Estimates, from a fitted model

# ML-estimated band gap energy [electron-volts]; ML-estimated T_m [K]
In1.9Ga0.1HgSe4 (I-4, tetragonal): 1.4 1120
Rb6Cl4O: 3.6 854
Ag4PbCl6: 3.0 642
Pt0.97S0.4Se1.6: 0.8 1228
CaZn2As1.8Sb0.2: 0.9 1452
MoO1.4S0.6: 1.7 1683
KPHgS4: 3.0 846
SnTl6As4F6: 1.3 717